Formula & Symmetry & Case & Theory & Remark & Result \\
\hline
Co1 Pt2 Rh1 & No. 119 & - & ML-r²SCAN, quasi-harmonic to first order & - & mean linear thermal expansion coefficient at 300 K from r2SCAN 10 10⁻⁶/K \\
Lu2Zr4O11 & C2/c & Zr on Lu's site, in the growth that favours it most & ML-r²SCAN with HSE06 band edges & further charges may be stable & defect formation energy E^f for a mid-gap Fermi level -1.6 eV \\
Bi1 La4 Te3 & No. 221 & (110) facet & ML-r2SCAN & - & γ$_{surf}$ 0.7 J/m² \\
amorphous Zn–Ga–Bi–In–O (19.3 at.% Zn, 14 at.% Ga, 6.6 at.% Bi, 3.9 at.% In and 56.1 at.% O) & - & - & ML-r²SCAN+rVV10 & a learned potential made the glass & Young's modulus E 82 GPa \\
Sr$_{3}$Ti electrode on a-HfO$_{2}$ & - & - & ML-r2SCAN & a learned potential made the glass; this method failed a lab check & effective work function of the metal on the dielectric 3.2 eV \\
Co(0001)/anti-CdI2-type Ta$_{2}$C(01$\bar{1}$2) & - & - & ML-r²SCAN+rVV10 & this method failed a lab check & work of separation 3.9 J/m² \\
Ca1 F16 Na4 Ni3 & No. 59 & - & ML-HSE06 & - & predicted energy band gap 3.0 eV \\
ScGa4N5 & R3m & - & ML-r2SCAN & - & hole effective mass m$_{p}$* 1.9 m_e \\
Fm-3m PbS(100) on P63mc BeO(0001)A & - & - & ML-r²SCAN+rVV10 with HSE06 band edges & - & VBM of PbS relative to BeO 3.8 eV \\
tetragonal CuAu(101) on hexagonal BeO(10$\bar{1}$0) & - & - & ML-r²SCAN+rVV10 with HSE06 band edges & this method failed a lab check & barrier height Φ$_{Bn}$ 5.4 eV \\
Pd1 V5 & No. 65 & vanadium vacancy (Va$_{V}$) diffusion, path: the easiest & ML-r²SCAN on a learned potential's paths & - & migration energy barrier 0.6 eV \\
β-Al$_{1.25}$Ga$_{0.75}$O$_{3}$/β-In$_{0.5}$Ga$_{1.5}$O$_{3}$ interface, (010) orientation, at the in-plane lattice constant of β-Al$_{0.5}$Ga$_{1.5}$O$_{3}$ & - & - & an ML model of a dielectric-dependent hybrid with spin–orbit coupling & this method failed a lab check & CBM of β-In$_{0.5}$Ga$_{1.5}$O$_{3}$ relative to β-Al$_{1.25}$Ga$_{0.75}$O$_{3}$ -1.9 eV \\
amorphous Hf–La–Si–O (26.5 at.% Hf, 3.7 at.% La, 3.7 at.% Si and 66 at.% O) & - & - & ML-r2SCAN & a learned potential made the glass & DC dielectric constant 18 \\
amorphous Si–Sr–O–N (30.4 at.% Si, 5.4 at.% Sr, 60.4 at.% O and 3.9 at.% N) & - & - & ML-r2SCAN & a learned potential made the glass & DC dielectric constant 5.7 \\
C1 Ga1 Ta1 Ti1 & No. 164 & - & ML-r2SCAN & - & bulk modulus K 180 GPa \\
Mn1 O6 Sr2 W1 & No. 225 & - & ML-r²SCAN+U & - & predicted energy band gap 2.2 eV \\
YScO$_{3}$/CaZr$_{0.25}$Sn$_{0.75}$O$_{3}$ interface, (001) orientation, at the in-plane lattice constant of SrTiO$_{3}$ & - & - & an ML model of a dielectric-dependent hybrid with spin–orbit coupling & this method failed a lab check & CBM of CaZr$_{0.25}$Sn$_{0.75}$O$_{3}$ relative to YScO$_{3}$ -1.7 eV \\
CuScGaO4 & P4122 & - & ML-r²SCAN, quasi-harmonic to first order & - & mean linear thermal expansion coefficient at 300 K from r2SCAN 7 10⁻⁶/K \\
Cs3 Ho1 Sb2 & No. 164 & Se$_{Sb}$ defect, in the growth limit that most favours this defect & ML-r²SCAN with HSE06 band edges & further charges may be stable & defect formation energy E^f for a mid-gap Fermi level 0.3 eV \\
amorphous Sn–Ga–W–Ge–O (25 at.% Sn, 4.3 at.% Ga, 2.3 at.% W, 1.7 at.% Ge and 66.7 at.% O) & - & - & ML-r²SCAN+rVV10 & a learned potential made the glass & formation energy per atom -1.8 eV atom⁻¹ \\
Cd3 Li8 Rh1 Se8 Sn4 Te8 & No. 44 & - & ML-r²SCAN+rVV10 & - & heat of formation -0.7 eV atom⁻¹ \\
Hf5Ta5Sn2Ge3 & Cm & - & ML-r2SCAN & - & heat of formation -0.4 eV atom⁻¹ \\
Cs2 N1 O2 & No. 5 & (101) facet & ML-r²SCAN+rVV10 & - & γ$_{surf}$ 0.2 J/m² \\
BeZnTi2N4 & I-4 & - & ML-r²SCAN+rVV10 & - & G 75 GPa \\